Values estimated by a neural network for possibly hypothetical materials.

Crystal	Symmetry	Method	Valence-band separation E_v1 − E_v2 [eV]
GaIF	C2/m	ML-r2SCAN+rVV10	0.661
Y₂Ba₃S₆	C2/m, #12	ML-r2SCAN+rVV10	0.067
FrPaAs2	R-3m	ML-DFT (r2SCAN)	0.061
BaRhWIO₉	P3̄1c, #163	ML-DFT (r2SCAN)	0.002
CdIn₂Se₂S₂	C2, #5	ML-r2SCAN+rVV10	0.063
WSb₂O₆	P1̄, #2	ML-DFT (r2SCAN)	0.246
FrK₄Rb₄Hg₂I₁₃	R3̄, #148	ML-r2SCAN+rVV10	0.002
Rb4CaSe3	P4/ncc	ML-r2SCAN+rVV10	0.001
AlScV₂O₈	P3̄m1, #164	ML-DFT (r2SCAN)	0.138
C₈H₁₄CdO₁₂	P1̄, #2	ML-r2SCAN+rVV10	0.100
Ra₃PbHf₂O₉	P3̄m1, #164	ML-DFT (r2SCAN)	0.000
La₃AlCrS₇	P6₃, #173	ML-DFT (r2SCAN)	0.091
Rb₂ZnPH	P2₁/m, #11	ML-r2SCAN+rVV10	0.013
K₂U₂CrO₁₀	P2₁/c, #14	ML-DFT (r2SCAN)	0.003
Y₂NBr₂Cl	C2/m, #12	ML-r2SCAN+rVV10	0.310
PbTbCuSe₃	Pnma, #62	ML-DFT (r2SCAN)	0.001
C₁₁H₁₄N₄	P1̄, #2	ML-r2SCAN+rVV10	0.035
CaSnF₄	P4/nmm, #129	ML-r2SCAN+rVV10	0.090
MoTeO6	P21/c	ML-DFT (r2SCAN)	0.000
NH₄PO₂N₂H₄	P2₁/c, #14	ML-r2SCAN+rVV10	0.001
Cs₆SnCl₈	R3̄, #148	ML-r2SCAN+rVV10	1.220
Zn2NCl	Pna21	ML-DFT (r2SCAN)	0.000
HgPSeS₂	Cmcm, #63	ML-r2SCAN+rVV10	0.055
NaBaNdSi3O9	P212121	ML-DFT (r2SCAN)	0.000